Values estimated by a neural network for materials that may not exist (not calculations).

With ML-r2SCAN+rVV10, we obtain for amorphous Mg62As5Te26Se7 (remark: a learned potential made the glass) a per-atom formation energy of -0.72 eV atom⁻¹.
Calculations on a-Hf22.5Ca10.1Ba6.2O61.2 with ML-r2SCAN+rVV10 (remark: a learned potential made the glass) yield a per-atom formation energy of -3.57 eV atom⁻¹.